Rough figures, taken from calculations and perturbed at random.

The energy relative to the main interface site (in place of As, in the interior of In0.5Al0.5As) that approximate HSE06 assigns to Se_As or Se_P at the In₀.₅Al₀.₅As/InP(001) interface (1.43×10¹⁴ per cm²) is 0.09 eV.
Property: upper bound on the migration barrier (in all three dimensions); system: Ar migration by the interstitial mechanism in Al2O3 (R-3c, corundum, charge 0) (remark: The lowest form's or the saddle's largest moves, in the smaller cell and then in HSE06, add up to over 0.8 Å, so HSE06's value is less sure); approximate r2SCAN value: about 2.20 eV.
If approximate dielectric-dependent hybrid+SOC is used for the LaScO₃/LaSc₀.₂₅In₀.₇₅O₃ heterojunction, pseudomorphic on LaSc₀.₂₅In₀.₇₅O₃(001), the resulting hole barrier from the first layer into the second is -0.05 eV.
The approximate r2SCAN result for the segregation energy (from the interior of Si) of Li as an interstitial at the interface of Ge on Si(111) (1.95×10¹⁴ per cm²) is about 0.02 eV.
